ML-r²SCAN gives LaCa2Ag2Pb2 (R-3m) a reflectance (633 nm) of 51.0 %.
ML-r²SCAN predicts that La$_{2}$AgAl$_{3}$ (No. 194) has a reflectance (633 nm) of 60.7 %.
ML-r²SCAN predicts that Y$_{2}$GeSe (No. 141) has a reflectance (633 nm) of 36.9 %.
ML-r²SCAN gives ZrZnAuGa (I-4m2) a reflectance (633 nm) of 51.6 %.
ML-r²SCAN gives Sr2Al7Sn (P-4m2) a reflectance (633 nm) of 59.8 %.
ML-r²SCAN gives TaV4Cu4Si4 (I4/m) a reflectance (633 nm) of 52.4 %.
ML-r²SCAN predicts that Li$_{3}$TiN$_{2}$ (No. 122) has a reflectance (633 nm) of 16.7 %.
ML-r²SCAN predicts that Ti$_{3}$Ni$_{4}$Ga$_{2}$ (No. 164) has a reflectance (633 nm) of 48.1 %.